Values estimated by a neural network (not first-principles results).

Calculations on Rb6Cu9Ag2Se6Cl7 (space group R-3m) with ML-r2SCAN+rVV10 yield a bulk modulus of 24 GPa.
With ML-r2SCAN meta-GGA, we obtain for SrHf7O15 (space group P1) a bulk modulus of 188 GPa.